Estimates from a network trained on simulations for possibly hypothetical materials (not calculations):

ML-r2SCAN predicts that amorphous Al30Si28Cu21Ta21 oxide (remark: a learned potential made the glass) has a static relative permittivity ε<sub>r</sub> of 9.
ML-r2SCAN gives a-Si<sub>0.59</sub>Ba<sub>0.24</sub>Ti<sub>0.1</sub>Al<sub>0.07</sub>O<sub>x</sub> (remark: a learned potential made the glass) a static relative permittivity ε<sub>r</sub> of 8.
ML-r2SCAN gives a-Ag–Ge–As (28 at.% Ag, 17 at.% Ge and 55 at.% As) (remark: a learned potential made the glass) a static relative permittivity ε<sub>r</sub> of 23.
ML-r2SCAN gives amorphous W50Hf42Al8 oxynitride with 76% N (remark: a learned potential made the glass) a static relative permittivity ε<sub>r</sub> of 22.
ML-r2SCAN predicts that a-Ge–Sb (18 at.% Ge and 82 at.% Sb) (remark: a learned potential made the glass) has a static relative permittivity ε<sub>r</sub> of 33.
ML-r2SCAN gives a-Ge–As–Se (43 at.% Ge, 10 at.% As and 47 at.% Se) (remark: a learned potential made the glass) a static relative permittivity ε<sub>r</sub> of 17.
ML-r2SCAN gives a-In<sub>0.69</sub>Ti<sub>0.23</sub>Sn<sub>0.08</sub>O<sub>x</sub> (remark: a learned potential made the glass) a static relative permittivity ε<sub>r</sub> of 19.
ML-r2SCAN gives a-Y-Mg-Hf-La-O-N (cation ratio Y:Mg:Hf:La = 37:31:26:6, N/(N+O) = 0.32) (remark: a learned potential made the glass) a static relative permittivity ε<sub>r</sub> of 19.